# Machine-learning estimates for known or invented materials (not calculations)

At the ML-r2SCAN+U level, colquiriite-type LiCaNiF6 (remark: without LO-TO splitting) shows a highest zone-center phonon frequency of 574 cm-1. At the ML-r2SCAN level, Y4BiSb7P12 (P2_1/m) (remark: without LO-TO splitting) shows a highest zone-center phonon frequency of 377 cm-1. According to ML-HSE06, BaPr2Se4 (I-42d) (remark: without LO-TO splitting) has a highest zone-center phonon frequency of 175 cm-1. According to ML-r2SCAN+U, SrCu3(VO4)3 (Imma) (remark: without LO-TO splitting) has a highest zone-center phonon frequency of 921 cm-1. According to ML-r2SCAN, Ba4MgSi2N6 (Fddd) (remark: without LO-TO splitting) has a highest zone-center phonon frequency of 859 cm-1. At the ML-r2SCAN+U level, Fe2PdO5 (C2/c) (remark: without LO-TO splitting) shows a highest zone-center phonon frequency of 689 cm-1. According to ML-r2SCAN+rVV10, KSc2(PO4)2F·4H2O (Pba2) (remark: without LO-TO splitting) has a highest zone-center phonon frequency of 3704 cm-1. At the ML-r2SCAN+U level, InMnIrO5 (P-1) (remark: without LO-TO splitting) shows a highest zone-center phonon frequency of 715 cm-1. According to ML-r2SCAN, KIn(CN)4 (R3) (remark: without LO-TO splitting) has a highest zone-center phonon frequency of 2361 cm-1. At the ML-PBEsol+U level, CrPaSi2O8 (I-4m2) (remark: without LO-TO splitting) shows a highest zone-center phonon frequency of 1000 cm-1. According to ML-r2SCAN+rVV10, Ba3CdTe4 (P-43m) (remark: without LO-TO splitting) has a highest zone-center phonon frequency of 132 cm-1. According to ML-r2SCAN, NaBiP2S6 (P-1) (remark: without LO-TO splitting) has a highest zone-center phonon frequency of 607 cm-1. According to ML-r2SCAN, ZnSi3ON4 (C2/m) (remark: without LO-TO splitting) has a highest zone-center phonon frequency of 1134 cm-1. According to ML-r2SCAN+rVV10, Cs2ZnTe2 (P-4m2) (remark: without LO-TO splitting) has a highest zone-center phonon frequency of 168 cm-1. According to ML-r2SCAN, Ba2AuGeSi2 (Fmmm) (remark: without LO-TO splitting) has a highest zone-center phonon frequency of 347 cm-1. At the ML-r2SCAN level, CaAu6Sn2 (P4/mmm) (remark: without LO-TO splitting) shows a highest zone-center phonon frequency of 193 cm-1. According to ML-r2SCAN+rVV10, LiAlCdF6 (P6_322) (remark: without LO-TO splitting) has a highest zone-center phonon frequency of 667 cm-1. At the ML-r2SCANh level, KMgZrAgSeS4 (Cc) (remark: without LO-TO splitting) shows a highest zone-center phonon frequency of 399 cm-1. At the ML-r2SCAN+rVV10 level, VTe (R-3m) (remark: without LO-TO splitting) shows a highest zone-center phonon frequency of 262 cm-1. At the ML-r2SCAN level, YLu2FeRh2O9 (P-1) (remark: without LO-TO splitting) shows a highest zone-center phonon frequency of 662 cm-1. At the ML-r2SCAN level, MoAlSi (F-43m) (remark: without LO-TO splitting) shows a highest zone-center phonon frequency of 382 cm-1. According to ML-r2SCAN, C32H26N2O12 (P-1) (remark: without LO-TO splitting) has a highest zone-center phonon frequency of 3253 cm-1. At the ML-r2SCAN level, Ti5In3Ge (C2/c) (remark: without LO-TO splitting) shows a highest zone-center phonon frequency of 309 cm-1. According to ML-r2SCAN+U, Na2CaNpO4 (P2/m) (remark: without LO-TO splitting) has a highest zone-center phonon frequency of 545 cm-1.